Estimates, from a fitted model

Columns: ML-estimated hardness [GPa]; ML-estimated polycrystalline bulk modulus [GPa]; ML-estimated Debye characteristic temperature [K]; ML-estimated Young modulus [GPa]; ML-estimated formation enthalpy [eV per atom]
AlCs3Sb2 is 1.13 13.5 112 16.2 -0.58
BIrSc2Zn5 is 6.4 124 353 169 -0.54
CuNb3 is 6.1 182 309 183 0.00
Cu17Gd2 is 3.99 112 299 117 -0.10
Ba5Se4 is 1.48 40.0 188 48.9 -2.12
Na10Ga3F19 is 2.53 48.0 415 63 -3.07
HfNZr0.9Ti0.1 (Im-3m, cubic) is 11.4 177 362 249 -1.39
Nb0.3Mn2.7 is 7.5 125 428 195 -0.09
Rh0.95Ir0.05 is 1.10 273 479 378 0.02
Hf0.26Zr0.74B2 is 20.1 239 836 522 -1.07
AgDyLaRhV is 3.22 79 182 71 -0.38
Ge3Rh7 is 6.0 214 327 205 -0.43
Zn0.43Fe0.57Cu2GeSe4 is 2.75 65 254 67 -0.38
La2C2.55N0.45 is 7.6 94 341 122 -0.55
Ga3Ni26.8Co0.2B14 is 10.4 217 468 237 -0.32
BSeZr2 is 9.2 140 408 204 -1.25